Surrogate-model predictions for known or invented materials (not simulated directly).

Task: estimate the ML-r2SCAN+rVV10 result for AuRh3Y2Si2 [P4/mmm, #123].
Answer: volume 17.2 Å³/atom

Task: estimate the ML-r2SCAN+U result for TbDyO3 [Pmmn].
Answer: volume 14.2 Å³/atom

Q: What does ML-r2SCAN+rVV10 give for MgGeP [P4/nmm, #129]?
A: The volume is 21.5 Å³/atom.

Q: What does ML-r2SCAN meta-GGA give for MoVTl2Hf4 [Amm2, #38]?
A: The volume is 20.4 Å³/atom.

Q: What does ML-r2SCAN+rVV10 give for ordered K1.5Li0.5PuTe3 [C2/m, #12]?
A: The volume is 34.8 Å³/atom.

Task: estimate the ML-HSE06+D3 result for ordered K4.5Na1.5LaPa3Te11 [C2/m, #12].
Answer: volume 35.5 Å³/atom

Q: What does ML-r2SCAN meta-GGA give for SnNi5ZnCaSr [R3m, #160]?
A: The volume is 16.9 Å³/atom.

Q: What does ML-r2SCAN+rVV10 give for LaCo2As3 [Amm2]?
A: The volume is 18.0 Å³/atom.